Values estimated by a neural network for materials that may not exist (not simulated directly)

formula  theory  remark  Ec − EF at the interface [eV]
Mo3S4 on Si(110), with segregated Se  ML-r2SCAN with HSE06 band edges  this method failed a lab check  0.24
YAg/diamond(110) metal-semiconductor junction  ML-r2SCAN with HSE06 band edges  this method failed a lab check  4.29
Cu2Sb/N-terminated diamond(100) metal-semiconductor junction  ML-r2SCAN with HSE06 band edges  this method failed a lab check  3.30
YPd3/4H-SiC(0001) metal-semiconductor junction  ML-r2SCAN with HSE06 band edges  this method failed a lab check  1.46
InP3/GaN(10-10) metal-semiconductor junction  ML-r2SCAN with HSE06 band edges  this method failed a lab check  0.77
La3Se4/4H-SiC(0001) metal-semiconductor junction  ML-r2SCAN with HSE06 band edges  this method failed a lab check  0.68
RuB2 on Si(111), with segregated Ir  ML-r2SCAN with HSE06 band edges  this method failed a lab check  0.67
Hf2Au/AlP(001) metal-semiconductor junction  ML-r2SCAN with HSE06 band edges  this method failed a lab check  0.42
ScGe on Ge(001)  ML-r2SCAN with HSE06 band edges  this method failed a lab check  0.43
CrSi on GaAs(001)  ML-r2SCAN with HSE06 band edges  this method failed a lab check  0.65
NbRh/Ga2AsSb(001) metal-semiconductor junction  ML-r2SCAN with HSE06 band edges  this method failed a lab check  0.12
TiGe2/AlGaN2(000-1) metal-semiconductor junction  ML-r2SCAN with HSE06 band edges  this method failed a lab check  1.71